Surrogate-model predictions

| crystal | functional | remark | work of separation [J/m²] |
|---|---|---|---|
| hexagonal BaAgP(10$\bar{1}$0) on top of cubic KBr(100) | ML-estimated r2SCAN+rVV10 | - | 0.43 |
| bixbyite-type Sc$_{2}$O$_{3}$(110) with an Y(0001) overlayer | ML-estimated r2SCAN+rVV10 | this method failed a lab check: a work of adhesion's change between two substrates | 1.68 |